Approximate values: calculated results with some random noise added.

At the approximate DFT (r2SCAN) level, the solute-vacancy binding energy (positive = attractive) for In migration by the vacancy mechanism in Ru (P63/mmc, hcp, on Ru's site, paired with a vacancy of Ru) is about 0.53 eV.
Note that the approximate hybrid DFT (HSE06) migration barrier along [0 1 0] for migration of the Sb interstitial in rutile GeO₂ (q=+5) is 2.50 eV.
When the sulfur dopant replacing germanium at site 8 of atomic plane 5 (coordinated by 1 Ge and 3 Si) at the interface between Si₀.₅Ge₀.₅ and amorphous Ti₀.₅₀(Si,Ge)0.50, wide sample 3 is treated with approximate r²SCAN (Ansatz, on VASP's structure), the E_seg relative to the bulk is about -0.5 eV.
Within the approximate DFT (r2SCAN) approximation, the energy change on moving the impurity from the main interface site to a substitutional site in the third atomic layer of Si for the GaP/Si(001) heterojunction with Te replacing an interfacial Si atom (1.69 x 10^14 cm^-2) takes the value about 0.3 eV.
For a substitutional Sc impurity (Al or Ga site) at the Al₀.₂₅Ga₀.₇₅N/GaN(0001) interface (2.85 x 10^14 cm^-2), approximate DFT (r2SCAN) gives the bulk-to-interface segregation energy ΔE_seg (GaN bulk reference) as about -0.10 eV.
For reference, the approximate DFT (r2SCAN) 3D migration barrier for migration of the F interstitial in bcc W is about 0.49 eV.
With the approximate DFT (r2SCAN) functional, the (+/-) CTL above the VBM for the Ca–Ca complex (CaGa–CaGa) in wurtzite GaN (remark: the host may rearrange around Ca_Ga–Ca_Ga(+1)) works out to about -0.4 eV.
Going by approximate DFT (r2SCAN), the bulk-to-interface segregation energy ΔE_seg (In₀.₅Al₀.₅As bulk reference) for an interfacial Ge impurity occupying the Al, Ga or In site in the In₀.₅Al₀.₅As-on-In₀.₅Ga₀.₅As(001) heterostructure (1.44 x 10^14 cm^-2) should be -0.07 eV.
Turning to Si₀.₅Ge₀.₅ contacted by amorphous Ti₀.₅₀(Si,Ge)0.50 with carbon substituted for germanium at site 17 of the film (adjacent to 5 Ti, 1 Ge and 3 Si, wide sample 3), the approximate HSE06 with spin–orbit coupling E_seg relative to the bulk amounts to -1.77 eV.
The predicted solute segregation energy ΔE_seg referenced to a bulk-like site in Ge for an interfacial Sn_Ge or Sn_Si defect in the Ge/Si(001) heterostructure (0.84 x 10^14 cm^-2), using approximate DFT (r2SCAN), is 0.04 eV.
The table lists the approximate r²SCAN+rVV10 with HSE06 band edges band offset VBM(HfSe₂) − VBM(BN) for BN on HfSe2 (remark: this method failed a lab check: barrier for holes) as about 0.55 eV.
In the case of Sn migration by the vacancy mechanism in InP (F-43m, zinc-blende, on In's site, paired with a vacancy of In, charge -2), the highest saddle-point energy for solute jumps from approximate DFT (r2SCAN) is 1.9 eV.
For the Fe–S complex (FeGa–SN) in wurtzite GaN (P6₃mc, No. 186), the binding energy Eb (neutral pair from neutral constituents, isolated defects minus complex) expected from approximate hybrid DFT (HSE06) is 1.34 eV.
